Machine-learning estimates, not calculations

1. P63/mmc Nb2AlC(0001) on Pnma NaMgF3(010): ML-predicted r2SCAN+rVV10 (remark: this method failed a lab check: work of separation) work of separation 0.97 J m⁻²
2. Ta2B (001) (I4/mcm) covered by CuMnAs (001) (P4/nmm): ML-predicted r2SCAN+rVV10 work of separation 4.42 J m⁻²
3. AgGaS2 (110) (I-42d) covered by CoSn (10-10) (P6/mmm): ML-predicted r2SCAN+rVV10 (remark: this method failed a lab check: work of separation) work of separation 1.62 J m⁻²
4. CaZrO3 (001) (orthorhombic perovskite structure) covered by Pd (001): ML-predicted r2SCAN+rVV10 (remark: this method failed a lab check: a work of adhesion's change between two substrates) work of separation 1.37 J m⁻²
5. I4/mmm Pt2Si(100) on I4/mmm Ba3In2O6(001): ML-predicted r2SCAN+rVV10 (remark: this method failed a lab check: work of separation) work of separation 1.26 J m⁻²
6. LuIr2 (111) (Fd-3m) covered by ScRh3 (111) (Pm-3m): ML-predicted r2SCAN+rVV10 work of separation 4.48 J m⁻²
7. PdAs2 (100) (Pa-3) covered by LuIr2 (100) (Fd-3m): ML-predicted r2SCAN+rVV10 work of separation 2.9 J m⁻²
8. Ca2SnO4 (010) (Pbam) covered by BP (110) (F-43m): ML-predicted r2SCAN+rVV10 work of separation 2.14 J m⁻²
9. I4/mmm TiH2(101) on I4/mcm Pt3Ge(101): ML-predicted r2SCAN+rVV10 work of separation 2.64 J m⁻²
10. NdS2 (010) (P21/c) covered by Au (100) (Fm-3m): ML-predicted r2SCAN+rVV10 (remark: this method failed a lab check: work of separation) work of separation 1.01 J m⁻²
11. TiO (20-1) (C2/m) covered by NbAu2 (11-20) (P6/mmm): ML-predicted r2SCAN+rVV10 work of separation 2.87 J m⁻²
12. NbN (100) (Fm-3m) covered by Ti5Si4 (001) (P41212): ML-predicted r2SCAN+rVV10 work of separation 2.27 J m⁻²
13. MoGe2 (001) (Pnma) covered by In (101) (I4/mmm): ML-predicted r2SCAN+rVV10 work of separation 2.21 J m⁻²
14. Pm-3m HfIr3(111) on P-1 Mg2V2O7(001): ML-predicted r2SCAN+rVV10 (remark: this method failed a lab check: work of separation) work of separation 1.48 J m⁻²
15. Fm-3m VN(100) on P-3m1 PdTe2(0001): ML-predicted r2SCAN+rVV10 work of separation 0.97 J m⁻²
16. ScRh3 (100) (Pm-3m) covered by Ni3P (100) (I-4): ML-predicted r2SCAN+rVV10 work of separation 3.93 J m⁻²
17. NdMg2 (111) (Fd-3m) covered by Ti3O (10-10) (P-31c): ML-predicted r2SCAN+rVV10 work of separation 2.48 J m⁻²
18. KZnF3 (100) (Pm-3m) covered by ThTe (110) (Pm-3m): ML-predicted r2SCAN+rVV10 (remark: this method failed a lab check: work of separation) work of separation 1.36 J m⁻²
19. Ho (10-10) (P63/mmc) covered by W (111) (Im-3m): ML-predicted r2SCAN+rVV10 work of separation 3.86 J m⁻²
20. GaN (11-20) (P63mc) covered by CdP2 (110) (Pna21): ML-predicted r2SCAN+rVV10 work of separation 0.91 J m⁻²
21. I-42m Cu2HgSiTe4(110) on I4/mcm SrS2(112): ML-predicted r2SCAN+rVV10 work of separation 0.81 J m⁻²
22. ScAl3 (110) (Pm-3m) covered by Ru (0001) (P63/mmc): ML-predicted r2SCAN+rVV10 work of separation 3.81 J m⁻²
23. NaMgF3 (001) (Pnma) covered by LuPd (110) (Pm-3m): ML-predicted r2SCAN+rVV10 (remark: this method failed a lab check: work of separation) work of separation 0.92 J m⁻²
24. CoSi2 (110) (Fm-3m) covered by HfW2 (111) (Fd-3m): ML-predicted r2SCAN+rVV10 work of separation 4.78 J m⁻²